# Output of a DFT surrogate for possibly hypothetical materials

[ML-r²SCAN+rVV10] melt-quenched amorphous Ge₄₃S₃₁Te₂₆ (remark: a learned potential made the glass): mean coordination number (MCN) = 2.8
[ML-r²SCAN+rVV10] melt-quenched amorphous Bi₃₇Ge₂₉Se₃₄ (remark: a learned potential made the glass): mean coordination number (MCN) = 3.4
[ML-r²SCAN+rVV10] melt-quenched amorphous Ge₃₄P₃₅Te₃₁ (remark: a learned potential made the glass): mean coordination number (MCN) = 3.0
[ML-r²SCAN+rVV10] melt-quenched amorphous As₂₅Bi₆Ge₆Se₆₃ (remark: a learned potential made the glass): mean coordination number (MCN) = 2.5
[ML-r²SCAN] a-B₆Co₆₆Fe₁₇Ta₁₁ (remark: a learned potential made the glass): mean coordination number (MCN) = 12.5
[ML-r²SCAN] amorphous W36Ni30Ta24Cu10 (remark: a learned potential made the glass): mean coordination number (MCN) = 12.5
[ML-r²SCAN] melt-quenched amorphous Cu₁₁N₃₉Zr₅₀ (remark: a learned potential made the glass): mean coordination number (MCN) = 9.7
[ML-r²SCAN] amorphous Y69Zr31 (remark: a learned potential made the glass): mean coordination number (MCN) = 12.0
[ML-r²SCAN+rVV10] melt-quenched amorphous Bi₂₆Ge₃₇Se₃₇ (remark: a learned potential made the glass): mean coordination number (MCN) = 3.3
[ML-r²SCAN+rVV10] melt-quenched amorphous Co₃₃O₄₈Si₁₉ (mass density 2.229 g cm⁻³) (remark: a learned potential made the glass; the potential biases the coordination): mean coordination number (MCN) = 5.0
[ML-r²SCAN] a-B₂₆Fe₅₉Ni₆Zr₉ (remark: a learned potential made the glass): mean coordination number (MCN) = 11.9
[ML-r²SCAN+rVV10] melt-quenched amorphous Cu₄₅Ge₃₁In₁₆Te₈ (remark: a learned potential made the glass): mean coordination number (MCN) = 7.7
[ML-r²SCAN+rVV10] melt-quenched amorphous H₁₀N₂₅O₁₂W₅₃ (mass density 2.493 g cm⁻³) (remark: a learned potential made the glass; the potential biases the coordination): mean coordination number (MCN) = 5.2
[ML-r²SCAN+rVV10] melt-quenched amorphous S₁₂Se₈₈ (remark: a learned potential made the glass): mean coordination number (MCN) = 2.1
[ML-r²SCAN] melt-quenched amorphous Si₀.₄₅C₀.₃₂B₀.₂₃ (remark: a learned potential made the glass): mean coordination number (MCN) = 6.1
[ML-r²SCAN+rVV10] melt-quenched amorphous Bi₈₁H₄N₆O₉ (mass density 2.529 g cm⁻³) (remark: a learned potential made the glass; the potential biases the coordination): mean coordination number (MCN) = 3.3
[ML-r²SCAN] a-B₈Fe₆₇Si₂₅ (remark: a learned potential made the glass): mean coordination number (MCN) = 12.1
[ML-r²SCAN+rVV10] melt-quenched amorphous C–H (34 at.% C and 66 at.% H, mass density 1.698 g cm⁻³) (remark: a learned potential made the glass; the potential biases the coordination): mean coordination number (MCN) = 4.1
[ML-r²SCAN] amorphous Fe68B21Zr11 (remark: a learned potential made the glass): mean coordination number (MCN) = 12.0
[ML-r²SCAN+rVV10] amorphous B80Si20 at 2.350 g/cm³ (remark: a learned potential made the glass; the potential biases the coordination): mean coordination number (MCN) = 5.4
[ML-r²SCAN+rVV10] melt-quenched amorphous Ge₄₂S₂₅Se₁₆Te₁₇ (remark: a learned potential made the glass): mean coordination number (MCN) = 2.8
[ML-r²SCAN+rVV10] melt-quenched amorphous Ga₇₇H₁₆W₇ (mass density 3.136 g cm⁻³) (remark: a learned potential made the glass; the potential biases the coordination): mean coordination number (MCN) = 5.1
[ML-r²SCAN+rVV10] melt-quenched amorphous Ge₃S₈₅Te₁₂ (remark: a learned potential made the glass): mean coordination number (MCN) = 2.1
[ML-r²SCAN] a-B₃₂Fe₅₂Y₁₆ (remark: a learned potential made the glass): mean coordination number (MCN) = 11.2